{"formula": "Be1 Na1 P1", "sg": "P6_3/mmc", "xc": "ML-r2SCAN+rVV10", "estimated lowest direct bandgap [eV]": 2.45}
{"formula": "Bi3 Fe2 O10 Sb1", "sg": "P2_1", "xc": "ML-HSE06", "estimated lowest direct bandgap [eV]": 3.62}